Estimated by a model fitted to DFT

{"compound": "AlAs", "space_group": "F-43m", "system": "Si migration by the interstitial mechanism, zinc-blende, charge -2", "method": "estimated r2SCAN", "energy barrier for diffusion (excluding formation) [eV]": 1.04}
{"compound": "CaF2", "space_group": "Fm-3m", "system": "mobile interstitial Nb [+1], fluorite-type", "method": "ML-predicted HSE06", "migration barrier [eV]": 2}
{"compound": "GaN", "system": "interstitial Au in the -1 charge state, wurtzite", "method": "ML-estimated r2SCAN", "energy barrier for diffusion (excluding formation) [eV]": 0.72}
{"compound": "hcp Co", "system": "N_Co-V_Co pair", "method": "ML-predicted r2SCAN", "diffusion barrier [eV]": 0.96}
{"compound": "zinc-blende ZnTe", "system": "+1 state of diffusing Co interstitials", "method": "surrogate r2SCAN", "rate-limiting migration barrier [eV]": 0.45}
{"compound": "4H-silicon carbide", "system": "vanadium interstitial migration, 1- charge state", "method": "surrogate r²SCAN", "migration barrier [eV]": 2.71}
{"compound": "tetragonal ZrO2", "system": "+4 state of Ta_int", "method": "ML-r2SCAN", "migration enthalpy [eV]": 2.51}
{"compound": "YOF", "space_group": "R-3m", "system": "Fe on Y moving with a neighbouring V_Y in charge state -3, rhombohedral", "method": "ML-r2SCAN", "migration barrier [eV]": 2.9}
{"compound": "WC-type TaN", "system": "P_Ta bound to a nearest-neighbour Ta vacancy", "method": "estimated r2SCAN", "migration barrier [eV]": 3.71}
{"compound": "Ga2O3", "system": "Hf interstitial [+2], β-phase", "method": "ML-r2SCAN", "migration barrier [eV]": 1.83}
{"compound": "diamond", "system": "S interstitial [+1]", "method": "surrogate r2SCAN", "migration barrier [eV]": 2.29}
{"compound": "Au", "system": "Cu_Au–V_Au pair, fcc", "method": "estimated r2SCAN", "migration barrier [eV]": 0.58}
{"compound": "LiTaO3", "space_group": "R3c", "system": "Co migration by the interstitial mechanism, rhombohedral, charge +3", "method": "estimated r2SCAN", "kinetic barrier to long-range diffusion [eV]": 2.45}
{"compound": "zinc-blende GaP", "system": "interstitial I atom, q = -1", "method": "ML-r2SCAN", "migration energy [eV]": 0.97}
{"compound": "CdTe", "space_group": "F-43m", "system": "vacancy-assisted Hf on Cd sites (with V_Cd) in the 0 charge state, zinc-blende", "method": "ML-estimated r2SCAN", "migration barrier [eV]": 1.37}
{"compound": "In2O3", "system": "K_In–V_In pair, q = -5, bixbyite", "method": "ML-r2SCAN", "migration barrier [eV]": 2.22}
{"compound": "Cu2O", "system": "Mn interstitial [+1], cuprite", "method": "estimated r2SCAN", "rate-limiting migration barrier [eV]": 0.58}
{"compound": "TiC", "space_group": "Fm-3m", "system": "Re migration by the vacancy mechanism, rock-salt, on Ti's site, paired with a vacancy of Ti", "method": "estimated r2SCAN", "migration barrier [eV]": 5.28}
{"compound": "SnO2", "space_group": "P42/mnm", "system": "As substituting Sn and migrating via a Sn vacancy with charge -3, rutile", "method": "ML-r2SCAN", "migration barrier [eV]": 2.7}
{"compound": "zinc-blende ZnS", "system": "interstitial vanadium diffusion, 1+ charge state", "method": "estimated hybrid DFT (HSE06)", "migration barrier [eV]": 1.02}
{"compound": "SiGe", "system": "Nb interstitial with charge 0, ordered zinc-blende", "method": "ML-predicted r2SCAN", "kinetic barrier to long-range diffusion [eV]": 2.05}
{"compound": "Al2O3", "space_group": "C2/m", "system": "Fe_Al-V_Al pair, q = -4, θ-phase", "method": "ML-estimated r2SCAN", "kinetic barrier to long-range diffusion [eV]": 2.43}
{"compound": "LaAlO3", "space_group": "R-3c", "system": "diffusing S interstitials with charge +2, rhombohedral", "method": "surrogate r2SCAN", "hopping barrier for long-range diffusion [eV]": 1.59}
{"compound": "HfO2", "system": "Br interstitial with charge +3, polar orthorhombic", "method": "ML-predicted HSE06", "kinetic barrier to long-range diffusion [eV]": 1.75}
{"compound": "Ag", "space_group": "Fm-3m", "system": "P migration by the vacancy mechanism, fcc, on Ag's site, paired with a vacancy of Ag", "method": "ML-estimated r2SCAN", "long-range migration barrier [eV]": 0.5}
{"compound": "orthorhombic Si2N2O", "system": "Ga interstitial, q = -1", "method": "estimated r2SCAN", "migration energy [eV]": 0.71}
{"compound": "Ru", "system": "Ru-site Br with an adjacent Ru vacancy, hcp", "method": "ML-r2SCAN", "migration enthalpy [eV]": 1.84}
{"compound": "Si", "space_group": "Fd-3m", "system": "H migration by the vacancy mechanism, diamond-cubic, on Si's site, paired with a vacancy of Si, charge -2", "method": "ML-r2SCAN", "migration barrier [eV]": 1.93}
{"compound": "BAs", "system": "0 state of Be(i), zinc-blende", "method": "ML-predicted HSE06", "hopping barrier for long-range diffusion [eV]": 0.9}
{"compound": "TiO2", "system": "-6 state of Zn_Ti + V_Ti complex, rutile", "method": "ML-predicted r2SCAN", "energy barrier for diffusion (excluding formation) [eV]": 1.59}
{"compound": "hafnon, HfSiO4", "system": "Mo(i) carrying total charge 0", "method": "ML-predicted HSE06", "long-range migration barrier [eV]": 0.86}
{"compound": "In0.5Ga0.5As, with In and Ga in alternate (001) planes (the real alloy is mostly random)", "system": "diffusing Si interstitials, q = +4", "method": "ML-r2SCAN", "hopping barrier for long-range diffusion [eV]": 1.42}